ML-r2SCAN+rVV10 with HSE06 band edges gives interstitial H in InGa2Sb3 (space group Cc) (in the growth that favours it most) (remark: further charges may be stable) an E<sub>form</sub> (E<sub>F</sub> at midgap) of 1.91 eV.